Estimated by a model fitted to DFT

Formula & Method & Remark & Result \\
\hline
Im-3m Mo(110) on Pm-3n V3Ge(111) & ML-predicted r2SCAN+rVV10 & - & work per unit area to separate the interface into two free surfaces 4.76 J m-2 \\
cubic SrTiO$_3$(110)/rock-salt KF(100) interface & ML-predicted r2SCAN+rVV10 & - & work per unit area to separate the interface into two free surfaces 0.36 J m-2 \\
tetragonal TiGa$_3$(112)/tetragonal AgIn$_5$Se$_8$(001) interface & ML-predicted r2SCAN+rVV10 & this method failed a lab check: work of separation & work per unit area to separate the interface into two free surfaces 0.81 J m-2 \\
Cmcm VB(010) on Pmn21 Cu2HgSiS4(010) & ML-predicted r2SCAN+rVV10 & this method failed a lab check: work of separation & work per unit area to separate the interface into two free surfaces 2.12 J m-2 \\
Pnma ZrGe(010) on Fm-3m CaS(100) & ML-predicted r2SCAN+rVV10 & this method failed a lab check: work of separation & work per unit area to separate the interface into two free surfaces 0.74 J m-2 \\
R-3m HgIn(10-14) on P63/mmc Be(10-10) & ML-predicted r2SCAN+rVV10 & - & work per unit area to separate the interface into two free surfaces 1.66 J m-2 \\
hexagonal La(0001)/hexagonal ZnS(0001)A interface & ML-predicted r2SCAN+rVV10 & this method failed a lab check: work of separation & work per unit area to separate the interface into two free surfaces 1.8 J m-2 \\
β-W(110)/AlB2-type YSi$_2$(11$\bar{2}$0) interface & ML-predicted r2SCAN+rVV10 & - & work per unit area to separate the interface into two free surfaces 3.73 J m-2 \\
P4/nmm LaCuOSe(100) on R-3m KYS2(10-14) & ML-predicted r2SCAN+rVV10 & - & work per unit area to separate the interface into two free surfaces 1.02 J m-2 \\
α-Al(111)/rhombohedral NaBiO$_3$(0001) interface & ML-predicted r2SCAN+rVV10 & this method failed a lab check: work of separation & work per unit area to separate the interface into two free surfaces 5.94 J m-2 \\
rhombohedral CsICl$_2$(10$\bar{1}$1)/trigonal La$_2$O$_2$S(01$\bar{1}$1) interface & ML-predicted r2SCAN+rVV10 & - & work per unit area to separate the interface into two free surfaces 0.74 J m-2 \\
Fm-3m NbN(100) on I41md NbP(101) & ML-predicted r2SCAN+rVV10 & - & work per unit area to separate the interface into two free surfaces 2.47 J m-2 \\
WC-type ZrTe(10$\bar{1}$0)/cubic LuRh$_2$(110) interface & ML-predicted r2SCAN+rVV10 & - & work per unit area to separate the interface into two free surfaces 1.98 J m-2 \\
Pm-3m BaSnO3(100) on P-62m SrAs(10-10) & ML-predicted r2SCAN+rVV10 & - & work per unit area to separate the interface into two free surfaces 2.02 J m-2 \\
Cmcm CaSO4(100) on P63/mmc Sc2O2S(0001) & ML-predicted r2SCAN+rVV10 & - & work per unit area to separate the interface into two free surfaces 0.7 J m-2 \\
P6/mmm VB2(10-12) on C2/m TaAs2(20-1) & ML-predicted r2SCAN+rVV10 & - & work per unit area to separate the interface into two free surfaces 3.03 J m-2 \\
Pm-3m LaSn3(110) on I4/mmm In(001) & ML-predicted r2SCAN+rVV10 & - & work per unit area to separate the interface into two free surfaces 1.23 J m-2 \\
trigonal SiO$_2$(01$\bar{1}$1)/half-Heusler ZrCoBi(110) interface & ML-predicted r2SCAN+rVV10 & - & work per unit area to separate the interface into two free surfaces 1.69 J m-2 \\
trigonal ZrS$_2$(0001)/orthorhombic ScAlN$_2$(010) [wurtzite (10-10)] interface & ML-predicted r2SCAN+rVV10 & - & work per unit area to separate the interface into two free surfaces 0.85 J m-2 \\
interface between Pt(001) and PbF$_2$(111) & ML-predicted r2SCAN+rVV10 & this method failed a lab check: a work of adhesion's change between two substrates & reversible work per unit area to separate the interface into two free surfaces 0.85 J m-2 \\
P4132 Ta3Al2C(110) on P41212 SiO2(100) & ML-predicted r2SCAN+rVV10 & this method failed a lab check: work of separation & work per unit area to separate the interface into two free surfaces 2.81 J m-2 \\
Pnma NiSi(011) on P63/mmc C(0001) & ML-predicted r2SCAN+rVV10 & - & work per unit area to separate the interface into two free surfaces 0.35 J m-2 \\
P-3m1 ZrTe2(0001) on Pbam Ru5Si3(010) & ML-predicted r2SCAN+rVV10 & - & work per unit area to separate the interface into two free surfaces 1.07 J m-2 \\
tetragonal MnGa(001)/face-centered cubic Ag(110) interface & ML-predicted r2SCAN+rVV10 & - & work per unit area to separate the interface into two free surfaces 2.63 J m-2 \\